ML-DFT-r2SCAN predicts that the hafnium silicide Hf3Si2 (space group P4/mbm, no. 127) has an average linear thermal expansion coefficient at 300 K of 7 ppm/K.
ML-r²SCAN, quasi-harmonic to first order predicts that Mg2SiO4 (space group R-3) has a r2SCAN-calculated average linear thermal expansivity at T = 300 K of 1 ppm/K.
ML-r²SCAN+rVV10, quasi-harmonic to first order predicts that the cesium yttrium telluride CsYTe2 (space group R-3m, no. 166) has a r2SCAN-calculated average linear thermal expansivity at T = 300 K of 15 ppm/K.
ML-DFT-r2SCAN predicts that the lanthanum carbide La4C3 (space group I-43d, no. 220) has an average linear thermal expansion coefficient at 300 K of 11 ppm/K.